Crystal	Symmetry	System	Functional	Remark	Result
lithium calcium borate	No. 6	-	ML-HSE06	-	estimated VBM–CBM gap 6.45 eV
AlCa<sub>6</sub>Ga<sub>2</sub>	No. 189	-	ML-r2SCAN	-	unscreened plasma frequency 2.53 eV
Ca9Al4Sn3PbO23	P2/m	-	ML-r2SCAN+U	-	electron effective mass 0.55 m_e
amorphous 54HfO<sub>2</sub>-28TiO<sub>2</sub>-18ZrO<sub>2</sub> (mol%)	-	-	ML-r2SCAN+rVV10	a learned potential made the glass	Young's modulus (Y) 141 GPa
monolayer PdSe2 on Nb2CS2	-	-	ML-r2SCAN+rVV10 with HSE06 band edges	this method failed a lab check	n-type SBH 1.73 eV
amorphous Ge<sub>28</sub>Sb<sub>6</sub>Se<sub>66</sub>	-	-	ML-r2SCAN+rVV10	a learned potential made the glass	formation energy relative to the pure elements -0.19 eV atom⁻¹
FeSn<sub>3</sub>	No. 64	(001) surface	ML-r2SCAN	-	WF 4.31 eV
Cs2CuSn	Cmcm	-	ML-r2SCAN	-	hole effective mass m<sub>h</sub>* 2.02 m_e
AlCo<sub>8</sub>Pt<sub>3</sub>Ti<sub>4</sub>	No. 46	-	ML-OFR2	-	estimated VBM–CBM gap 0.00 eV
Pd<sub>3</sub>Rb<sub>2</sub>Se<sub>4</sub>	No. 70	Ba<sub>Rb</sub>	ML-HSE06	further charges may be stable	(+1/0) defect level above the top of the valence band 1.51 eV
Nd3TlC	Pm-3m	(111) surface	ML-r2SCAN+rVV10	-	WF 3.28 eV
Ra3Cu4O7	Immm	Ra and Cu on each other's sites, charge: 0	ML-r2SCAN	-	antisite pair formation energy (nearby sites) 3.00 eV
Zr<sub>32</sub>Si<sub>32</sub>Ti<sub>20</sub>Co<sub>16</sub> glass	-	-	ML-r2SCAN	a learned potential made the glass	ρ 5.73 g/cc
Ac<sub>2</sub>BeLa<sub>2</sub>S<sub>8</sub>Zn	No. 195	(211) surface	ML-r2SCAN	-	surface energy per unit area 0.66 J/m²
Fr3KCd2F9	P-3m1	-	ML-HSE06	-	estimated VBM–CBM gap 0.00 eV
amorphous Sb<sub>61</sub>Zn<sub>15</sub>Se<sub>24</sub>	-	-	ML-r2SCAN with HSE06's shift	a learned potential made the glass; this method failed a lab check	estimated E<sub>Tauc</sub> 0.36 eV
Zn0.125Mg0.875S0.6875Te0.3125/InAs on In0.375Ga0.625As(001)	-	-	ML-HSE06+SOC	this method failed a lab check	hole barrier from Zn<sub>0.125</sub>Mg<sub>0.875</sub>S<sub>0.6875</sub>Te<sub>0.3125</sub> into InAs -1.11 eV
Zr<sub>3</sub>Ga<sub>2</sub> in contact with F-terminated diamond (001)	-	-	ML-r2SCAN with HSE06 band edges	this method failed a lab check	n-type SBH 0.42 eV
BiGaO<sub>6</sub>Te	No. 2	-	ML-HSE06	-	estimated VBM–CBM gap 3.77 eV
cubic ZnS (100) grown on trigonal CaMg<sub>2</sub>As<sub>2</sub> (10-11)	-	-	ML-r2SCAN+rVV10	this method failed a lab check	work of separation 0.90 J/m²
C<sub>19</sub>H<sub>16</sub>F<sub>4</sub>O	No. 2	-	ML-r2SCAN+rVV10	-	hole effective mass m<sub>h</sub>* 12.0 m_e
amorphous 51.8ZnO-28SiO<sub>2</sub>-16.6WO<sub>3</sub>-3.6In<sub>2</sub>O<sub>3</sub> (mol%)	-	-	ML-r2SCAN	a learned potential made the glass	static dielectric constant ε<sub>0</sub> 9.9
AlNbO<sub>8</sub>Sr<sub>4</sub>	No. 14	Ni<sub>Nb</sub>	ML-r2SCAN with HSE06 band edges	further charges may be stable	(0/-1) defect level above the top of the valence band 1.20 eV
P	Cmce	dilute W solute	ML-r2SCAN+rVV10	-	heat of solution ΔH<sub>sol</sub> from the pure element 1.49 eV
interface of AlAs with Al<sub>0.5625</sub>Ga<sub>0.4375</sub>As<sub>0.75</sub>P<sub>0.25</sub>, pseudomorphic on AlAs<sub>0.875</sub>Sb<sub>0.125</sub>(001)	-	-	ML-HSE06+SOC	this method failed a lab check	electron barrier from AlAs into Al<sub>0.5625</sub>Ga<sub>0.4375</sub>As<sub>0.75</sub>P<sub>0.25</sub> 0.05 eV
Au<sub>5</sub>Gd<sub>2</sub>O<sub>12</sub>Sc	No. 156	-	ML-r2SCAN	-	clamped-ion permittivity ε<sub>∞</sub> computed with the r2SCAN functional 5.89
Ag<sub>3</sub>As<sub>3</sub>GeSn<sub>2</sub>	No. 5	-	ML-r2SCAN+rVV10	-	G 20.8 GPa
ZrNi2Si2 on ZnO(0001)	-	-	ML-r2SCAN with HSE06 band edges	this method failed a lab check	n-type SBH -0.96 eV
Ba<sub>2</sub>Rh<sub>3</sub>Sb<sub>4</sub>Zn	No. 115	-	ML-r2SCAN+rVV10	-	estimated VBM–CBM gap 0.00 eV
La<sub>0.8</sub>Zr<sub>0.2</sub>O<sub>1.6</sub>/GaN interface	-	-	ML-r2SCAN with hybrid band edges	a learned potential made the glass; this method failed a lab check	electron tunneling barrier 1.75 eV
yttrium monosilicide	No. 63	(130) surface	ML-r2SCAN+rVV10	-	surface energy per unit area 1.35 J/m²
Hg2CdZnS4	Pmn21	-	ML-r2SCAN	-	clamped-ion permittivity ε<sub>∞</sub> computed with the r2SCAN functional 6.99